Surrogate-model predictions

formula, space group, case, functional, migration barrier [eV]
alumina, R-3c, "vacancy-assisted diffusion of substitutional Fe on Al sites, corundum, +2 charge state", ML-predicted r²SCAN, 2.99